ML estimates for materials that may not exist (not first-principles results)

Q: What does ML-r2SCAN meta-GGA give for O13SrTi6 [P-1, no. 2]?
A: The ionic permittivity is 43.1.

Task: estimate the ML-r2SCAN and r2SCAN+rVV10 result for Be2Fr3Li6Na2P6 [C2/m, no. 12].
Answer: ionic permittivity 6.0

Task: estimate the ML-r2SCAN and r2SCAN+rVV10 result for Br3Te6Zr [R-3c, no. 167].
Answer: ionic permittivity 10.2

Q: What does ML-r2SCAN meta-GGA give for HoNaO8W2 [C2/c, no. 15]?
A: The ionic permittivity is 8.7.

Q: What does ML-r2SCAN meta-GGA give for Zr2Ag15Sb3H4Se14 [P21/m]?
A: The ionic permittivity is 12.3.

Q: What does ML-r2SCAN+U and HSE06 give for TiW3(AsO4)6 [Pc]?
A: The ionic permittivity is 7.8.

Q: What does ML-r2SCAN and r2SCAN+rVV10 give for Ba2F2Se [I4/mmm, no. 139]?
A: The ionic permittivity is 7.8.

Q: What does ML-r2SCAN and r2SCAN+rVV10 give for AgNbO4Rb2 [Fddd, no. 70]?
A: The ionic permittivity is 4.6.